- Sr3BeO4 [P-1], silver-for-strontium substitution: an ML model of the study of a defect (r²SCAN, against HSE06's band edges) (remark: further charges may be stable) defect formation energy at mid-gap under the most favorable growth conditions 0.59 eV
- InxGa1−xP (x = 0.5)/In0.25Ga0.75As0.0625P0.9375 heterostructure, coherently strained to (001)-oriented Si0.3125Ge0.6875: ML-HSE06 + spin-orbit coupling (remark: this method failed a lab check) conduction band lineup (In0.25Ga0.75As0.0625P0.9375 measured from In0.5Ga0.5P) 0.07 eV
- Ir [Fm-3m], single phosphorus impurity atom: ML-DFT (r2SCAN) ΔH_sol (elemental solute reference) 1.24 eV
- Li2RhGa [F-43m], neutral Li vacancy, Li-rich: ML-DFT (r2SCAN) defect formation energy 0.84 eV
- Ti2V2Ni3H12 [Pmm2]: ML-DFT (r2SCAN) estimated VBM–CBM gap 0.00 eV
- LaNb3Cu6Ni6 [Pmmm]: ML-DFT (r2SCAN) plasma energy 3.13 eV
- RuP2(010) (Pnnm) deposited on MgF2(101) (P4_2/mnm), lattice match 4: ML-r²SCAN+rVV10 with HSE06 band edges valence band lineup (RuP2 measured from MgF2) 4.82 eV
- Ba3GeS5(211) slab [I4/mcm]: ML-r²SCAN+rVV10 VBM depth below vacuum 4.27 eV